Crystal & Symmetry & Theory & Remark & Predicted SOC-corrected minimum direct gap [eV] \\
\hline
Al2Sr3Sb4 & Pnma, no. 62 & ML-r2SCAN+rVV10 & - & 0.65 \\
Mn3Li11TeBr2O10 & P-1, no. 2 & ML-DFT (r2SCAN) & - & 1.83 \\
Au4Be7Na12BaO24 & C2/m, no. 12 & ML-DFT (r2SCAN) & - & 2.15 \\
K4GeSiSe6 & P1, no. 1 & ML-hybrid DFT (HSE06) & - & 2.86 \\
Bi5FrS8 & C2/m, no. 12 & ML-hybrid DFT (HSE06) & - & 1.27 \\
PaSr2Na3S6 & C2/m, no. 12 & ML-hybrid DFT (HSE06) & - & 3.31 \\
ThZnO3 & Pnma, no. 62 & ML-DFT (r2SCAN) & - & 3.58 \\
SnTl2As2S6 & P1, no. 1 & ML-r2SCAN+rVV10 & - & 1.72 \\
Zn2MgBaGe4O12 & C2/c, no. 15 & ML-GW (G0W0@r2SCAN) & - & 5.64 \\
Ag3Y2RbTe5 & C2/c, no. 15 & ML-r2SCAN+rVV10 & - & 1.21 \\
Zn2CaTeO6 & R3, no. 146 & ML-DFT (r2SCAN) & - & 2.80 \\
ordered In2Se2.25S0.75 & P-1, no. 2 & ML-r2SCAN+rVV10 & - & 1.04 \\
CdSrH12N4Cl4 & P2_1, no. 4 & ML-r2SCAN+rVV10 & - & 4.59 \\
Bi2Sr3S7 & C2/m, no. 12 & ML-r2SCAN+rVV10 & - & 1.85 \\
MgRa2BaTe4 & Cmcm, no. 63 & ML-hybrid DFT (HSE06) & - & 2.19 \\
Bi2FeO4Cl & P4/mmm & ML-hybrid DFT (HSE06) & - & 2.72 \\
Sc2GeI2 & P-3m1 & ML-hybrid DFT (HSE06) & - & 0.81 \\
NaCsSiF6 & P-1 & ML-DFT (r2SCAN) & - & 7.85 \\
MgCa2SrRb2As10 & P-4m2, no. 115 & ML-r2SCAN+rVV10 & - & 0.91 \\
SrCs2As2O7 & I4/mmm, no. 139 & ML-hybrid DFT (HSE06) & - & 3.73 \\
Cs2KAu3Sb2 & R-3m & ML-r2SCAN+rVV10 & - & 1.38 \\
C9H8BrFOLi & P21 & ML-hybrid DFT (HSE06) & - & 4.14 \\
KHIBr & Pm, no. 6 & ML-r2SCAN+rVV10 & - & 4.22 \\
Mo14H12ClIN2O4 & P-1 & ML-r2SCAN+rVV10 & - & 0.64 \\
HfPm2Cl10 & P321, no. 150 & ML-r2SCAN+rVV10 & 4f levels left out & 4.03 \\
RaSi6OP8 & Imm2 & ML-hybrid DFT (HSE06) & - & 1.99 \\
IrAg2CsCl6 & R-3, no. 148 & ML-r2SCAN+rVV10 & - & 2.34 \\
Cd3Zn4BeS8 & Pmmm, no. 47 & ML-DFT (r2SCAN) & - & 2.06 \\
CeKON & R3m, no. 160 & ML-hybrid DFT (HSE06) & - & 2.98 \\
Sm3AgSiS7 & C2 & ML-r2SCAN+rVV10 & 4f levels left out & 2.14 \\
GaBaGeH & P3m1, no. 156 & ML-hybrid DFT (HSE06) & - & 0.92 \\
SnBa2Te2S2 & P2_1/m, no. 11 & ML-r2SCAN+rVV10 & - & 1.05 \\